Estimates, from a fitted model

Columns: ML-estimated forbidden gap [electron volts]; ML-estimated highest phonon frequency [cm⁻¹]
Zn$_{0.96}$Sb$_{0.04}$Te: 2.09 188
RbSb$_{3}$F$_{10}$: 5.14 567
CaSb2MoO7: 3.24 901
Cu$_{2}$GeS$_{2.72}$Se$_{0.28}$ (Cc, #9): 1.53 402
Li$_{2}$Pt(IO$_{3}$)$_{6}$: 2.46 833
InN$_{0.95}$O$_{0.05}$: 0.98 608
Ba1.98GdInHg0.02Te5: 1.37 189
Cs$_{0.2}$K$_{1.8}$PdC$_{2}$: 2.66 1864
La$_{3}$PrCd$_{9}$As$_{10}$: 0.37 209
In$_{3.68}$Ag$_{0.32}$Na$_{2}$Te$_{7}$: 1.27 201
Ni$_{2}$NBr: 1.62 712
HfS$_{1.9}$Te$_{0.1}$: 1.47 335
Sr2Cu2ZrO5: 2.82 689
Sc$_{2}$Se$_{3}$: 1.52 284
Ga$_{0.94}$B$_{0.06}$N: 3.41 779
Rb$_{2}$Sn(HO)$_{6}$: 4.91 2856
CaI$_{1.98}$Pt$_{0.02}$: 5.66 185
K$_{2}$CdTe$_{2}$: 2.62 164
GeTe$_{0.12}$Se$_{0.88}$: 0.90 211
GaSb$_{0.02}$P$_{0.98}$: 2.18 375
K$_{2}$Tb$_{2}$MgTe$_{11}$Cd$_{6}$: 1.56 211
SnTe$_{0.85}$S$_{0.15}$: 0.29 109
Li$_{0.15}$Na$_{2.85}$As: 1.11 275
Cd0.88Ni0.12S: 2.12 319
NaPrS$_{2}$: 3.33 245
Ba$_{2}$InO$_{3}$Br: 3.31 559
RbZn$_{2}$BI$_{2}$O$_{3}$: 5.34 1207
Sb2S2.2Se0.8: 1.46 312
CdHg2Se3: 0.56 191
H$_{4}$S$_{4}$C$_{7}$N: 2.03 3349
Li$_{2}$La$_{2}$GeS$_{6}$: 3.07 450
Cu$_{0.95}$Zn$_{0.05}$Re$_{2}$O$_{8}$: 2.47 1054